Machine-learning estimates, not calculations

crystal & method & work of separation [J/m²] \\
\hline
LaCu$_2$(10-11)/ZrRh$_3$(110) junction & surrogate r²SCAN+rVV10 & 3.87 \\